| crystal | method | predicted band gap E<sub>g</sub> of GaAs<sub>0.9375</sub>P<sub>0.0625</sub> [eV] |
|---|---|---|
| In0.1875Al0.125Ga0.6875As/GaAs0.9375P0.0625 on InP(001) | ML-HSE06 with spin–orbit coupling | 0.69 |